# Neural-network predictions for known or invented materials

* Sc5Au4Ga (P4/mmm): ML-DFT (r2SCAN) Im ε_inter at ħω = 2 eV 9.8
* trigonal HoOs₂Si₂ (P-31m, #162): ML-DFT (r2SCAN) resistivity scaling figure of merit ρλ for the best axis 9.8 ×10⁻¹⁶ Ω m²